Estimated by a model fitted to DFT

## P2₁/m ZrS₃(001) with a Fm-3m Yb(100) overlayer
ML-r²SCAN+rVV10 results
remark: this method failed a lab check: work of separation
separation work: 1.88 J/m²

## I-42m Cu₂CdGeSe₄(001) with a C2/m Al₂O₃(100) overlayer
ML-r²SCAN+rVV10 results
separation work: 0.4 J/m²

## I4₁/amd BaCu₂O₂(001) with a Pm-3m BaZrO₃(100) overlayer
ML-r²SCAN+rVV10 results
separation work: 2.42 J/m²

## P-6m2 WN(10-10) with a Fd-3m SrPd₂(111) overlayer
ML-r²SCAN+rVV10 results
separation work: 1.97 J/m²

## I4/mmm TiGa₃(001) with a Fm-3m Co(110) overlayer
ML-r²SCAN+rVV10 results
separation work: 4.22 J/m²

## I4/mcm Hf2Ge(101) on P21212 Pd7Se4(010)
ML-r²SCAN+rVV10 results
separation work: 3.72 J/m²

## P6₃/mmc TaS₂(0001) with a Fm-3m Al(111) overlayer
ML-r²SCAN+rVV10 results
separation work: 1.15 J/m²

## I4/mcm TiSb2(112) on I41/amd YSi2(001)
ML-r²SCAN+rVV10 results
separation work: 1.45 J/m²

## Im-3m W(111) with a P6/mmm MgB₂(10-11) overlayer
ML-r²SCAN+rVV10 results
separation work: 3.54 J/m²

## P63/mmc Tc(0001) on P212121 BaSiO3(001)
ML-r²SCAN+rVV10 results
remark: this method failed a lab check: work of separation
separation work: 0.98 J/m²

## Pm-3m HoMg(100) on P4/mmm TiAl(101)
ML-r²SCAN+rVV10 results
separation work: 2.56 J/m²

## Fd-3m Ge(110) with a Cmc2₁ HfGeTe₄(010) overlayer
ML-r²SCAN+rVV10 results
separation work: 0.64 J/m²